Estimated by a model fitted to DFT

Formula	Symmetry	System	Method	Remark	Result
SnO	P4/nmm	interstitial La diffusion, tetragonal, +3 charge state	ML-estimated r²SCAN	-	migration barrier 1.13 eV
β-Ga2O3	C2/m	N on O's site next to interstitial N	surrogate HSE	-	binding energy of the complex ($\mathrm{N_{O}}^{1-}$ + $\mathrm{N_{i}}^{1-}$ ⇌ ($\mathrm{N_{O}}$-$\mathrm{N_{i}}$)$^{2-}$, energy cost of separating the pair) -0.17 eV
diamond cubic Si	-	pair made of the H interstitial and the Mn interstitial ($\mathrm{H_{i}}$–$\mathrm{Mn_{i}}$)	ML-HSE	-	binding energy of the complex ($\mathrm{H_{i}}^{1-}$ + $\mathrm{Mn_{i}}^{1+}$ ⇌ ($\mathrm{H_{i}}$-$\mathrm{Mn_{i}}$)$^{0}$, energy cost of separating the pair) 1.9 eV
Y3Al5O12	Ia-3d	Fe migration by the interstitial mechanism, garnet, charge +2	ML-estimated r²SCAN	-	migration barrier 0.82 eV
wurtzite GaN	-	pair made of the O interstitial and the vanadium interstitial	ML-predicted HSE	-	binding energy of the complex (E$_F$ at midgap, energy cost of separating the pair) 1.42 eV
zincblende SiGe	-	pair made of an I-for-Ge substitution and a missing Si atom ($\mathrm{I_{Ge}}$–$\mathrm{V_{Si}}$), ordered alloy structure	ML-estimated HSE	shallow levels aren't counted	trap level E$_t$ − E$_v$ (0/1-) 0.72 eV
SiC	P6$_3$mc	vacancy-assisted diffusion of substitutional H on C sites, 4H, -2 charge state	ML-predicted r²SCAN	-	migration barrier 2.96 eV
monoclinic HfO$_2$	-	pair made of a Ba-for-Hf substitution and the Fe interstitial ($\mathrm{Ba_{Hf}}$–$\mathrm{Fe_{i}}$)	ML-estimated HSE	-	binding energy of the complex ($\mathrm{Ba_{Hf}}^{1-}$ + $\mathrm{Fe_{i}}^{3+}$ ⇌ ($\mathrm{Ba_{Hf}}$-$\mathrm{Fe_{i}}$)$^{2+}$, energy cost of separating the pair) 1.85 eV
HfZrO$_4$	Pc	pair made of a S-for-O substitution and a Ti-for-Hf substitution ($\mathrm{S_{O}}$–$\mathrm{Ti_{Hf}}$), ordered alloy structure	ML-predicted HSE	-	binding energy of the complex ($\mathrm{S_{O}}^{2+}$ + $\mathrm{Ti_{Hf}}^{0}$ ⇌ ($\mathrm{S_{O}}$-$\mathrm{Ti_{Hf}}$)$^{2+}$, energy cost of separating the pair) 0.99 eV
ZB GaAs	-	pair made of a Cu-for-Ga substitution and the vanadium interstitial	ML-predicted HSE	-	binding energy of the complex (neutral defects, energy cost of separating the pair) 2.4 eV
SiO$_2$	P3$_2$21	interstitial Sr diffusion, α-quartz, +2 charge state	estimated r²SCAN	-	migration barrier 0.37 eV
CuAu-I ordered InGaAs$_2$	P$\bar{4}$m2	pair made of a Hf-for-In substitution and a Sc-for-In substitution ($\mathrm{Hf_{In}}$–$\mathrm{Sc_{In}}$), ordered alloy structure	ML-predicted HSE	-	binding energy of the complex (neutral defects, energy cost of separating the pair) 0 eV
cubic Sc$_2$O$_3$	Ia$\bar{3}$	pair made of a Ta-for-Sc substitution and the Li interstitial ($\mathrm{Ta_{Sc}}$–$\mathrm{Li_{i}}$)	ML-predicted HSE	-	binding energy of the complex ($\mathrm{Ta_{Sc}}^{1+}$ + $\mathrm{Li_{i}}^{1+}$ ⇌ ($\mathrm{Ta_{Sc}}$-$\mathrm{Li_{i}}$)$^{2+}$, energy cost of separating the pair) -0.09 eV
bixbyite In2O3	Ia-3	vacancy of In next to interstitial Na	surrogate HSE	-	binding energy of the complex ($\mathrm{V_{In}}^{3-}$ + $\mathrm{Na_{i}}^{1+}$ ⇌ ($\mathrm{V_{In}}$-$\mathrm{Na_{i}}$)$^{2-}$, energy cost of separating the pair) 2.45 eV
Ge-I	-	pair made of substitutional C and substitutional O ($\mathrm{C_{Ge}}$–$\mathrm{O_{Ge}}$)	surrogate HSE	-	binding energy of the complex ($\mathrm{C_{Ge}}^{0}$ + $\mathrm{O_{Ge}}^{1-}$ ⇌ ($\mathrm{C_{Ge}}$-$\mathrm{O_{Ge}}$)$^{1-}$, energy cost of separating the pair) 0.86 eV
InP	F-43m	Ni migration by the interstitial mechanism, zinc-blende, charge 0	ML-predicted r²SCAN	-	migration barrier 0.76 eV
MgO	Fm-3m	Al on Mg's site next to Re on Mg's site	estimated HSE	-	binding energy of the complex ($\mathrm{Al_{Mg}}^{1+}$ + $\mathrm{Re_{Mg}}^{1-}$ + 2 e⁻ ⇌ ($\mathrm{Al_{Mg}}$-$\mathrm{Re_{Mg}}$)$^{2-}$, energy cost of separating the pair) 0.84 eV
α-Al$_2$O$_3$	-	pair made of a Ga-for-Al substitution and a Na-for-Al substitution ($\mathrm{Ga_{Al}}$–$\mathrm{Na_{Al}}$)	ML-HSE	shallow levels aren't counted	trap level E$_t$ − E$_v$ (1+/0) 0.7 eV
BN	P6$_3$/mmc	interstitial Cu diffusion, hexagonal, +2 charge state	estimated r²SCAN	-	migration barrier 0.25 eV
ZnTe	F$\bar{4}$3m	interstitial Cu diffusion, zinc-blende, +2 charge state	ML-predicted r²SCAN	-	migration barrier 0.36 eV
GaP	F-43m	vanadium migration by the interstitial mechanism, zinc-blende, charge +2	estimated r²SCAN	-	migration barrier 1.45 eV
alpha-quartz GeO$_2$	-	pair made of a C-for-O substitution and the Na interstitial ($\mathrm{C_{O}}$–$\mathrm{Na_{i}}$)	ML-predicted HSE	shallow levels aren't counted	trap depth E$_c$ − E$_t$ (1+/0) 2.22 eV
InGaZnO4	P2/m	Ge on Ga's site next to Si on Zn's site, an ordered alloy	ML-predicted HSE	-	binding energy of the complex ($\mathrm{Ge_{Ga}}^{1+}$ + $\mathrm{Si_{Zn}}^{2+}$ ⇌ ($\mathrm{Ge_{Ga}}$-$\mathrm{Si_{Zn}}$)$^{3+}$, energy cost of separating the pair) -0.67 eV
HfSiO$_4$	I4$_1$/amd	pair made of a B-for-Si substitution and a Sr-for-Si substitution ($\mathrm{B_{Si}}$–$\mathrm{Sr_{Si}}$)	surrogate HSE	-	binding energy of the complex ($\mathrm{B_{Si}}^{0}$ + $\mathrm{Sr_{Si}}^{2+}$ ⇌ ($\mathrm{B_{Si}}$-$\mathrm{Sr_{Si}}$)$^{2+}$, energy cost of separating the pair) 1.51 eV